Formula	Method	Remark	Result
a-Si0.57B0.43OxNy (N/(N+O) = 0.53)	ML-r2SCAN+rVV10	a learned potential made the glass	formation energy -1.7 eV/atom
amorphous Sn31As21Ti48	ML-r2SCAN+rVV10	a learned potential made the glass	Young's modulus 82 GPa
a-Zr0.8H0.2 (ρ = 1.476 g/cm³)	ML-r2SCAN+rVV10	a learned potential made the glass	formation energy -0.1 eV/atom
SrPd2 (100) [Fd-3m] on an As2S3 (010) [P21/c] substrate	ML-r2SCAN+rVV10	this method failed a lab check	work of separation 1.8 J/m²